BeCo/AlGaN2(10-10)
functional: ML-DFT (r2SCAN)
areal energy density of the interface: 1.7 J/m^2

Al2O3–largely disordered AlMg interface, with 7 O/nm² at the interface
functional: ML-DFT (r2SCAN)
remark: a learned potential made the glass; this method failed a lab check
effective workfunction Φ_eff: 3.2 eV

W in Pd at 650 K
functional: ML-DFT (r2SCAN)
Gibbs energy of GB segregation: -0.2 eV

In0.5Ga0.5P/AlAs heterojunction grown on GaAs(110)
functional: ML-HSE06+SOC
remark: this method failed a lab check
conduction band offset ΔEc (positive if lower in In0.5Ga0.5P): -0.1 eV

β-Ga2O3/β-Al0.25Ga1.75O3 heterojunction grown on β-AlIn0.5Ga0.5O3(−201)
functional: an ML model of a dielectric-dependent hybrid+SOC
remark: this method failed a lab check
valence band offset ΔEv (positive if lower in β-Al0.25Ga1.75O3): 0.0 eV

Mn2SnTe2MoO12 (P321, no. 150)
functional: ML-r²SCAN+U and HSE06
ion-clamped dielectric constant: 4.4

In7AlSb8 (F-43m, no. 216), Ni_Al
functional: an ML model of the study of a defect (r²SCAN+rVV10, against HSE06's band edges)
remark: further charges may be stable
defect formation energy for a midgap Fermi level, minimized over the allowed atomic chemical potentials: 1.8 eV

Zr(0001)/ZrTe(11-20) interface, fit 3
functional: ML-r²SCAN+rVV10
remark: this method failed a lab check
work per unit area to separate the interface into two free surfaces: 2.6 J/m^2

PtScOs2 (I4/mmm)
functional: ML-DFT (r2SCAN)
shear elastic modulus: 117 GPa

Fm-3m Rb2SnCl6(110) on P4mm BaTiO3(110)
functional: ML-r²SCAN+rVV10 with HSE06 band edges
valence band offset ΔEv (positive if lower in BaTiO3): -1.7 eV

Y2GaN3 (C2/c, no. 15)
functional: ML-DFT (r2SCAN)
ion-clamped dielectric constant: 7.0

Cs2ZrCuGe20O42 (C222_1, no. 20)
functional: ML-hybrid DFT (HSE06)
estimated energy gap: 2.4 eV

CsY2Zr3C6 (P-3m1, no. 164)
functional: ML-DFT (r2SCAN)
shear elastic modulus: 59 GPa

C13H9N4S3 (01-1) (P-1, no. 2)
functional: ML-DFT (r2SCAN)
ionization potential: 5.0 eV

NaCaAs3O9 (P-1, no. 2), for T = 300 K
functional: ML-DFT (r2SCAN)
lattice contribution to thermal conductivity in the isotopically pure limit: 1.6 W m⁻¹ K⁻¹

α-Cr, isolated Ga impurity
functional: ML-DFT (r2SCAN)
heat of solution ΔH_sol from the pure element: -0.2 eV

La0.5Y0.5ScO3/LaScO3 heterojunction grown on BaSnO3(001)
functional: an ML model of a dielectric-dependent hybrid+SOC
remark: this method failed a lab check
conduction band offset ΔEc (positive if lower in La0.5Y0.5ScO3): 0.0 eV

SbI3Br2O6 (P-1)
functional: ML-optB86b-vdW
ΔHf: -0.5 eV/atom

Li4TaNb3O12 (R3, no. 146), substitutional vanadium on the Nb site, defect formation energy minimized over growth conditions
functional: ML-r²SCAN with HSE06 band edges
remark: further charges may be stable
formation energy with the Fermi level at midgap: 0.3 eV

Mo2S3/AlGaN2(10-10)
functional: ML-DFT (r2SCAN)
areal energy density of the interface: 1.8 J/m^2

amorphous Y0.58Hf0.42O1.06N0.43
functional: ML-DFT (r2SCAN)
remark: a learned potential made the glass
static dielectric constant: 21

hexagonal Si3N4(0001)/YOF(01-12), fit 2
functional: ML-r²SCAN+rVV10 with HSE06 band edges
valence band offset ΔEv (positive if lower in YOF): 2.7 eV

Co2Si on In2AsP(110)
functional: ML-DFT (r2SCAN)
areal energy density of the interface: 1.4 J/m^2

Zr6AlSn2 (P-62m)
functional: ML-DFT (r2SCAN)
bulk modulus K: 108 GPa